Neural-network predictions for real and hypothetical materials.

At the ML-r2SCAN+rVV10 level, C16H4N4Cl4 (Pccm, orthorhombic) shows a transverse elastic wave velocity vt of 2.00 km s⁻¹.
According to ML-r2SCAN+rVV10, Mg6Nb4In8Sb9 (P-1, triclinic) has a transverse elastic wave velocity vt of 2.17 km s⁻¹.
According to ML-r2SCAN meta-GGA, Mo2Ir (I4/mmm, tetragonal) has a transverse elastic wave velocity vt of 3.37 km s⁻¹.
At the ML-r2SCAN meta-GGA level, Mg17AgAl11 (Cm) shows a transverse elastic wave velocity vt of 3.40 km s⁻¹.
According to ML-r2SCAN meta-GGA, Mg3Ga (I4/mmm, tetragonal) has a transverse elastic wave velocity vt of 2.73 km s⁻¹.
At the ML-r2SCAN+rVV10 level, Tl3Bi3NpS8 (R-3m, rhombohedral) shows a transverse elastic wave velocity vt of 1.77 km s⁻¹.
According to ML-r2SCAN meta-GGA, In4CuGa3 (R-3m) has a transverse elastic wave velocity vt of 1.37 km s⁻¹.
At the ML-r2SCAN meta-GGA level, Zr2CoGa8 (P4/mmm, tetragonal) shows a transverse elastic wave velocity vt of 2.70 km s⁻¹.
At the ML-r2SCAN meta-GGA level, Sr3LaV4O12 (I4/m, tetragonal) shows a transverse elastic wave velocity vt of 4.35 km s⁻¹.
According to ML-r2SCAN meta-GGA, Yb4Ga3SnIrAu3 (P1, triclinic) has a transverse elastic wave velocity vt of 1.67 km s⁻¹.
At the ML-r2SCAN meta-GGA level, La2Mo2Ge2C (C2/m, monoclinic) shows a transverse elastic wave velocity vt of 2.79 km s⁻¹.
At the ML-r2SCAN meta-GGA level, Ra6W2ON6 (R-3, rhombohedral) shows a transverse elastic wave velocity vt of 1.65 km s⁻¹.
According to ML-r2SCAN meta-GGA, HfCoSi (P4/nmm, tetragonal) has a transverse elastic wave velocity vt of 3.21 km s⁻¹.
According to ML-r2SCAN meta-GGA, Sr2IrGe (R3m, rhombohedral) has a transverse elastic wave velocity vt of 1.36 km s⁻¹.
According to ML-r2SCAN meta-GGA, Ti5Rh4Sb (P4/mmm, tetragonal) has a transverse elastic wave velocity vt of 2.62 km s⁻¹.
According to ML-r2SCAN meta-GGA, Ca12MgTi6 (Im-3, cubic) has a transverse elastic wave velocity vt of 2.51 km s⁻¹.
At the ML-r2SCAN meta-GGA level, La2Au5Al3 (Ibam, orthorhombic) shows a transverse elastic wave velocity vt of 1.54 km s⁻¹.
At the ML-r2SCAN meta-GGA level, Ni2GaSi3 (C2221, orthorhombic) shows a transverse elastic wave velocity vt of 4.07 km s⁻¹.
At the ML-r2SCAN+U level, TlNiF3 (P63/mmc, hexagonal) shows a transverse elastic wave velocity vt of 2.02 km s⁻¹.
According to ML-r2SCAN meta-GGA, YHf2Zr3 (P4/mmm, tetragonal) has a transverse elastic wave velocity vt of 2.26 km s⁻¹.
According to ML-r2SCAN+rVV10, CaSr2GeTe4 (P2/m, monoclinic) has a transverse elastic wave velocity vt of 2.24 km s⁻¹.
At the ML-r2SCAN meta-GGA level, Sc3TiMn (P3m1) shows a transverse elastic wave velocity vt of 3.08 km s⁻¹.
According to ML-r2SCAN meta-GGA, LaNdIn2Ag2Sb2Au2 (P4mm) has a transverse elastic wave velocity vt of 1.77 km s⁻¹.
According to ML-r2SCAN meta-GGA, Na2Ni7InP3 (I-4m2) has a transverse elastic wave velocity vt of 2.81 km s⁻¹.
According to ML-r2SCAN meta-GGA, CaPd6Sb (P213) has a transverse elastic wave velocity vt of 1.97 km s⁻¹.
At the ML-r2SCAN+U level, Pb3FeSbO7 (I4mm) shows a transverse elastic wave velocity vt of 2.22 km s⁻¹.
At the ML-r2SCAN meta-GGA level, WPd14Cu (P4/mmm, tetragonal) shows a transverse elastic wave velocity vt of 2.26 km s⁻¹.
According to ML-r2SCAN meta-GGA, ErRhIn (Pnma, orthorhombic) has a transverse elastic wave velocity vt of 1.71 km s⁻¹.
At the ML-r2SCAN meta-GGA level, Ta7In4B24W (P21/m, monoclinic) shows a transverse elastic wave velocity vt of 3.32 km s⁻¹.
At the ML-r2SCAN meta-GGA level, Ti2CrGe (P4/mmm, tetragonal) shows a transverse elastic wave velocity vt of 3.57 km s⁻¹.
At the ML-r2SCAN meta-GGA level, La3Al19Zn3Pt3 (P42nm) shows a transverse elastic wave velocity vt of 3.14 km s⁻¹.
According to ML-r2SCAN meta-GGA, Zr3CuNi2SnIr (Amm2, orthorhombic) has a transverse elastic wave velocity vt of 2.56 km s⁻¹.